This document contains no calculations or measurements, only machine-learned estimates of what each named method would give. Some random noise has been added.

For Sb substituting for Ge at an interface site in the VGe2/Ge(110) stack (remark: an idealized interface), ML-estimated r2SCAN meta-GGA gives the interface segregation energy (lowest-energy interface site minus semiconductor bulk site) as -1.17 eV.
Modelling a substitutional Cd impurity at the In site paired with a substitutional Ru impurity at the In site in zinc-blende indium phosphide (F4̄3m, No. 216) with ML-estimated HSE06 hybrid DFT, one finds that the binding energy of the complex (neutral defects, energy cost of separating the pair) is about -0.30 eV.
Within the ML-estimated HSE06 hybrid DFT approximation, the binding energy (positive if they attract) (between neutral defects) for Br on Ge's site next to interstitial Pt in zinc-blende SiGe (F-43m, an ordered alloy) takes the value 2.4 eV.
Estimated neutral-pair binding energy for a pair of adjacent defects in ML WSe2 comprising a single Ag adatom and Sb substituting for Se (ML-estimated HSE06 hybrid DFT): 1.63 eV.
In ML-estimated HSE06 hybrid DFT, the trapping energy (energy released when the neutral cluster binds one more neutral interstitial) associated with an extra Pd atom between lattice sites added to a vacancy decorated with one C on adjacent substitutional sites in diamond cubic silicon is 4.23 eV.
Entry for Co_Si-Zr_i in HfSiO4 (hafnium(IV) silicate) (I41/amd): ML-estimated HSE06 hybrid DFT binding energy (positive if they attract) (between neutral defects) = about 8.7 eV.
The relaxed work of adhesion obtained with ML-estimated r2SCAN meta-GGA for Ru(0001) on B-terminated VB2(0001) with O impurities at 1.1e15 cm⁻² between them (remark: not checked against measurements) is 0.1 J/m^2.
For a nearest-neighbor In_Zr–C_i pair in monoclinic HfZrO4 (Pc, alloy with ordered site occupancy), ML-estimated HSE06 hybrid DFT gives the binding energy Eb (neutral defects, isolated defects minus complex) as 2.35 eV.
With the ML-estimated HSE06 hybrid DFT functional, the association energy for neutral pair from neutral constituents (positive if bound) for Se on Ge's site next to interstitial Cl in diamond-cubic Ge (Fd-3m) works out to 1.9 eV.
Entry for a H–P defect pair (Hᵢ–P_Mg) in rock salt magnesium monoxide: ML-estimated HSE06 hybrid DFT binding energy (positive if they attract) (between neutral defects) = 3.6 eV.
The ML-estimated HSE06 hybrid DFT functional places the trap binding energy (last interstitial only, all species neutral, positive if trapped) for a monovacancy with one P substituted in its first shell in Ge (germanium) with Mn at an interstitial site attached at 4.20 eV.
Estimated segregation energy (best interface site versus semiconductor bulk, negative values favour pile-up) for As on a host lattice site at an interface site in the V3Si/Ge(110) stack (remark: an idealized interface) (ML-estimated r2SCAN meta-GGA): -1.83 eV.
In the case of the Al3Sc(111)/HfSi(210) junction incorporating Si impurities at 6.6e14 cm⁻² (remark: this method has passed no lab check, and failed one on pairs that react), the relaxed work of separation from ML-estimated r2SCAN+rVV10 is about 2.2 J/m^2.
Within ML-estimated HSE06 hybrid DFT, the binding energy (positive if they attract) (between neutral defects) for a pair made of C replacing F and Bi replacing F (C_F–Bi_F) in fluorite calcium fluoride comes to about 3.7 eV.
Checked the ML-estimated HSE06 hybrid DFT binding energy (energy released on pairing) for neutral defects for the Ag_i–H_O center in B1 MgO and got 5.54 eV.
We consider a pair made of a Zn dopant on a Si site and a H dopant on a C site (ZnSi–HC) in 4H-SiC, for which the ML-estimated HSE06 hybrid DFT complex binding energy (positive = bound) for neutral pair from neutral constituents is about 2.2 eV.
The binding energy (positive if they attract) (between neutral defects) obtained with ML-estimated HSE06 hybrid DFT for a Mn–Hf defect pair (Mn(W)–Hf(i)) in 2H-WS2 (P6_3/mmc, #194) is 1.4 eV.
Going by ML-estimated r2SCAN meta-GGA, the minimum segregation energy (interface minus semiconductor interior, at the most favourable site) for N on a host lattice site at the junction of TiB2 and Si(111) (remark: an idealized interface) should be -2.7 eV.
